# Properties predicted by machine learning for real and hypothetical materials (not simulated directly)

We ran ML-r2SCAN+rVV10 on CoGaS3 (P-3m1) and found that its estimated E_gap is 0.90 eV.
We ran ML-r²SCAN on SrSi7P2 (I-4m2) and found that its estimated E_gap is 0.00 eV.
We ran ML-r²SCAN on NpSbS (P21/m) and found that its estimated E_gap is 0.00 eV.
When Li4AgF5 (C2/m) is calculated with ML-r²SCAN, the estimated E_gap is 3.16 eV.
We ran ML-r2SCAN+U on O5 Rh2 Sr2 (Pnma, no. 62) and found that its estimated E_gap is 0.87 eV.
When michenerite (BiPdTe) is calculated with ML-r²SCAN, the estimated E_gap is 0.00 eV.
When O6 Se1 Ti2 Tl6 (I-4, no. 82) is calculated with ML-r2SCAN+rVV10, the estimated E_gap is 1.95 eV.
We ran ML-r²SCAN on Ca6 Eu3 In3 O21 Sc7 (C2/m, no. 12) and found that its estimated E_gap is 0.00 eV.
We ran ML-r²SCAN on Sc2MgIr3 (Cmmm) and found that its estimated E_gap is 0.00 eV.
We ran ML-r²SCAN on Cu3 Mg1 Y3 (Cmcm, no. 63) and found that its estimated E_gap is 0.00 eV.
We ran ML-r2SCAN+rVV10 on La10Mg5Co3Rh2Se5 (Pca21) and found that its estimated E_gap is 0.00 eV.
When Ag1 Ta2 Zn1 (P4/mmm, no. 123) is calculated with ML-r²SCAN, the estimated E_gap is 0.00 eV.